monoclinic CsRbKH3 in P21/m, no. 11 was studied in ML-r2SCAN, where its electronic part of the relative permittivity (εel) equals 2.66.